ML estimates for real and hypothetical materials

According to ML-r2SCAN with HSE06 band edges, a Ti3Rh5/AlP(110) Schottky contact (remark: this method failed a lab check) has an n-type SBH of 0.74 eV.
According to ML-r2SCAN with HSE06 band edges, a NbPt2/β-Ga2O3(-201) Schottky contact (remark: this method failed a lab check) has an n-type SBH of 0.21 eV.
At the ML-r2SCAN with HSE06 band edges level, TaV2 on Ge(001) (remark: this method failed a lab check) shows an n-type SBH of 0.55 eV.
According to ML-r2SCAN with HSE06 band edges, a Ni2Si/AlGaN2(0001) Schottky contact (remark: this method failed a lab check) has an n-type SBH of 1.95 eV.
According to ML-r2SCAN with HSE06 band edges, a V3Ge/c-BN(001) Schottky contact (remark: this method failed a lab check) has an n-type SBH of 3.24 eV.
At the ML-r2SCAN with HSE06 band edges level, a NbPt2/ZnS(001) Schottky contact (remark: this method failed a lab check) shows an n-type SBH of 1.30 eV.
At the ML-r2SCAN with HSE06 band edges level, a LuSi/AlSb(001) Schottky contact (remark: this method failed a lab check) shows an n-type SBH of 0.76 eV.
According to ML-r2SCAN with HSE06 band edges, a Gd5Si3/ZnO(0001) Schottky contact (remark: this method failed a lab check; 4f levels left out) has an n-type SBH of -0.56 eV.
According to ML-r2SCAN with HSE06 band edges, a TaV2/GaP(100) Schottky contact (remark: this method failed a lab check) has an n-type SBH of 1.18 eV.
According to ML-r2SCAN with HSE06 band edges, YRh5 on β-Ga2O3(100) (remark: this method failed a lab check) has an n-type SBH of 0.33 eV.
At the ML-r2SCAN with HSE06 band edges level, a HfPd3/β-Ga2O3(001) Schottky contact (remark: this method failed a lab check) shows an n-type SBH of 0.32 eV.
According to ML-r2SCAN with HSE06 band edges, an AuIn2/ZnS(110) Schottky contact (remark: this method failed a lab check) has an n-type SBH of 1.54 eV.
At the ML-r2SCAN with HSE06 band edges level, a Sc3CoC4/InGaP2(001) Schottky contact (remark: this method failed a lab check) shows an n-type SBH of 0.58 eV.
At the ML-r2SCAN with HSE06 band edges level, an Er5Si3/Si(110) Schottky contact (remark: this method failed a lab check; 4f levels left out) shows an n-type SBH of 0.36 eV.
According to ML-r2SCAN with HSE06 band edges, a NiSb2/AlGaN2(000-1) Schottky contact (remark: this method failed a lab check) has an n-type SBH of 2.21 eV.
According to ML-r2SCAN with HSE06 band edges, a ZrVSi/β-Ga2O3(010) Schottky contact (remark: this method failed a lab check) has an n-type SBH of 0.17 eV.
At the ML-r2SCAN with HSE06 band edges level, a VCoSi/AlSb(001) Schottky contact (remark: this method failed a lab check) shows an n-type SBH of 1.08 eV.
According to ML-r2SCAN with HSE06 band edges, a PtGe2/H-terminated diamond(110) Schottky contact (remark: this method failed a lab check) has an n-type SBH of 4.91 eV.
According to ML-r2SCAN with HSE06 band edges, a CoZn13/AlN(000-1) Schottky contact (remark: this method failed a lab check) has an n-type SBH of 3.25 eV.
According to ML-r2SCAN with HSE06 band edges, a RhPb2/SiGe(110) Schottky contact (remark: this method failed a lab check) has an n-type SBH of 0.76 eV.
According to ML-r2SCAN with HSE06 band edges, a Sc3In/Si(100) Schottky contact, with interfacial W (remark: this method failed a lab check) has an n-type SBH of 0.13 eV.
At the ML-r2SCAN with HSE06 band edges level, a ScIr/N-terminated diamond(100) Schottky contact (remark: this method failed a lab check) shows an n-type SBH of 3.51 eV.
According to ML-r2SCAN with HSE06 band edges, Zr2Rh on InAlP2(001) (remark: this method failed a lab check) has an n-type SBH of 0.93 eV.
At the ML-r2SCAN with HSE06 band edges level, a ZrCr2/AlN(10-10) Schottky contact (remark: this method failed a lab check) shows an n-type SBH of 2.54 eV.